Calculated results with some random noise added

approximate HSE06 predicts that the Sn_Ga-Sn_Ga complex in wurtzite GaN (P63mc) (remark: at or just beyond a band edge in HSE06) has a transition level above valence band (+1/0) of 2.94 eV. approximate HSE06 predicts that the Pd_Si-H_i pair in Si-I has a complex binding energy for total charge 0 of 1.66 eV. approximate HSE06 gives Al on Hf's site in polar orthorhombic HfO2 (remark: the host may rearrange around Al_Hf(+1)) a location of ε(+1/0) above the valence band edge of 0.31 eV. approximate r2SCAN gives interstitial Fe carrying total charge 0 in SiC (F-43m) (3C, unpaired electrons: 2) a rate-limiting migration barrier (in all three dimensions) of 2.68 eV. approximate HSE06 predicts that C on O's site next to Si on Hf's site in HfZrO4 (Pc) (an ordered alloy) has a binding energy (positive if they attract) (C_O(-2) + Si_Hf(0) → C_O–Si_Hf(-2)) of 0.76 eV. approximate HSE06 gives a vacancy on the Al site next to an O vacancy in α-Al2O3 (remark: the host may rearrange around v_Al–v_O(+2)) a E(+2/+1) − E_VBM of 1.06 eV.